Crystal  Symmetry  Case  Theory  Remark  Result
R3m InSe(0001)/R-3m RbHoSe2(11-20) stack, lattice match 2  -  -  ML-r2SCAN+rVV10 with HSE06 band edges  4f levels left out  valence band step from the substrate to the film -0.5 eV
VO5As  No. 85  Ti replacing As (Ti_{As})  ML-HSE  further charges may be stable  E(+1/0) - E_VBM 0.9 eV
AlGaAs (6.25% Al)/In0.625Ga0.375As0.125P0.875 heterojunction, strained to GaAs0.8125P0.1875 (001)  -  -  ML-HSE06+SOC  this method failed a lab check  valence band step from the second layer to the first layer 0.3 eV
NaK3TeH2O6  No. 40  -  ML-r²SCAN  without LO-TO splitting  highest phonon wavenumber at q = 0 (without LO–TO splitting) 3209 cm-1
H5C7Se2O2  No. 41  -  ML-r²SCAN  -  r2SCAN electronic dielectric constant 3.7
Rb4SrH4S  I4/m  (001) surface  ML-r2SCAN+rVV10  -  surface formation energy 0.3 J m-2
PtTe/BP(110) metal-semiconductor junction  -  -  ML-r²SCAN  -  interface energy per unit area 1.2 J m-2
Sn2PdCa  No. 63  -  ML-PBEsol+SOC  -  ρ(300 K) 22 uOhm cm
ScSi6B3W  No. 194  -  ML-r²SCAN  -  E_f -0.2 eV/atom
Ti4Ta3C2N5  R-3m  -  ML-r²SCAN  -  incompressibility 312 GPa
(100)-oriented RuRhSr2O6 surface  No. 12  -  ML-r²SCAN  -  oxygen adsorption energy calculated with the r²SCAN functional 1.5 eV
Im-3m Cr(111) contact on Fm-3m K2Te(111)  -  -  ML-r2SCAN+rVV10 with HSE06 band edges  this method failed a lab check  barrier height ΦBn 0.1 eV
interface between Bi(0001) and NaTaO3(001)  -  -  ML-r2SCAN+rVV10  this method failed a lab check  interfacial work of separation 0.3 J m-2
amorphous SiO2/HfO2 stack with an oxide layer whose cations are 75% praseodymium and 25% titanium  -  -  ML-r²SCAN  a learned potential made the glass; this method failed a lab check; the HfO2 is largely crystalline  Vt shift -0.46 V
SiAsPS6  Cc  -  ML-r²SCAN  -  r2SCAN electronic dielectric constant 5.4
(122)-oriented Mo2MgS4 surface  No. 2  -  ML-r²SCAN  -  surface formation energy 0.5 J m-2